Crystal & Symmetry & System & Method & Percentage contribution of tunneling to thermal conductivity \\
\hline
TiY3Li3P12O38 & Pna2_1 & 300 K & ML-r2SCAN & 38.5 \\
Sm3IrO7 (samarium iridium oxide) & Amm2 & 300 K & ML-r2SCAN & 16.2 \\
SrMgTe2 (strontium magnesium telluride) & P4/mmm & 300 K & ML-r2SCAN+rVV10 & 9.7 \\
Be2Sb2O7 & C2/m & 300 K & ML-r2SCAN & 1.9 \\